# ML estimates for real and hypothetical materials (not simulated directly)

ErNiSn<sub>16</sub>Bi<sub>3</sub>Rh<sub>18</sub> [P2<sub>1</sub>/m, #11] / ML-optB86b-vdW (remark: 4f levels left out) / predicted E<sub>g</sub> 0.00 eV
W<sub>8</sub>SnBi [P4/mmm, #123] / ML-r2SCAN+rVV10 / predicted E<sub>g</sub> 0.00 eV
Hg<sub>2</sub>S<sub>2</sub>O<sub>7</sub> [C2, #5] / ML-r2SCAN / predicted E<sub>g</sub> 3.48 eV
TiCr<sub>2</sub>Si<sub>6</sub> [P6<sub>2</sub>22, #180] / ML-r2SCAN / predicted E<sub>g</sub> 0.00 eV